# Values estimated by a neural network for materials that may not exist (not simulated directly)

At the ML-r2SCAN and r2SCAN+rVV10 level, Cs₄HgP₂ (R3̄m) shows a normal-incidence reflectivity from ε∞ of 0.144.
According to ML-DFT-r2SCAN, Sr₂CeMgS₅ (Cmc2₁) has a normal-incidence reflectivity from ε∞ of 0.170.
At the ML-DFT-HSE06 level, KPbF₃ (Pnma) shows a normal-incidence reflectivity from ε∞ of 0.0522.
According to ML-DFT-HSE06, Cs3Co2F9 (R3m) has a normal-incidence reflectivity from ε∞ of 0.0423.
At the ML-DFT-r2SCAN level, BiZn(CO3)(OH) (Pmn21) shows a normal-incidence reflectivity from ε∞ of 0.109.
According to ML-DFT-HSE06, Ra₂ZrO₄ (I4/mmm) has a normal-incidence reflectivity from ε∞ of 0.112.
At the ML-DFT-HSE06 level, Al₅Ag₃Te₃S₃O₃ (Cc) shows a normal-incidence reflectivity from ε∞ of 0.154.
According to ML-DFT-r2SCAN, LuGaF₆ (R3̄) has a normal-incidence reflectivity from ε∞ of 0.0326.
At the ML-DFT-HSE06 level, Sr₅OS₄ (I4) shows a normal-incidence reflectivity from ε∞ of 0.113.
According to ML-DFT-r2SCAN, ZnSi₂O₅ (C2/c) has a normal-incidence reflectivity from ε∞ of 0.0609.
At the ML-DFT-r2SCAN level, BeZnP2 (P21/c) shows a normal-incidence reflectivity from ε∞ of 0.292.
At the ML-DFT-HSE06 level, LaTiFe₄B₆O₁₆ (P2) shows a normal-incidence reflectivity from ε∞ of 0.090.
According to ML-DFT-HSE06, Fr₅InTe₄ (I222) has a normal-incidence reflectivity from ε∞ of 0.120.
According to ML-DFT-HSE06, Ca₃MoO₆ (C2/m) has a normal-incidence reflectivity from ε∞ of 0.111.
At the ML-r2SCAN+U+rVV10 and HSE06 level, PaNbSnO₇ (Cc) shows a normal-incidence reflectivity from ε∞ of 0.129.
At the ML-DFT-HSE06 level, Na₂Ce(PS₄)₂ (C2) shows a normal-incidence reflectivity from ε∞ of 0.133.
According to ML-DFT-HSE06, CoGaO₃ (R3̄) has a normal-incidence reflectivity from ε∞ of 0.148.
According to ML-DFT-HSE06, strontium tetraphosphate (P1̄) has a normal-incidence reflectivity from ε∞ of 0.0533.
At the ML-DFT-r2SCAN level, ZrTiInCoNiSb (C2/m) shows a normal-incidence reflectivity from ε∞ of 0.421.
At the ML-r2SCAN and r2SCAN+rVV10 level, HoBiSe3 (R3m) shows a normal-incidence reflectivity from ε∞ of 0.266.
According to ML-DFT-HSE06, NdY₃(BO₃)₄ (R32) has a normal-incidence reflectivity from ε∞ of 0.075.
At the ML-r2SCAN and HSE06 level, La₃MnGaO₇ (P6₃) shows a normal-incidence reflectivity from ε∞ of 0.114.
At the ML-DFT-HSE06 level, lutetium phosphate (P2₁/c) shows a normal-incidence reflectivity from ε∞ of 0.078.
At the ML-DFT-HSE06 level, Ra₂ScInS₅ (Cmc2₁) shows a normal-incidence reflectivity from ε∞ of 0.153.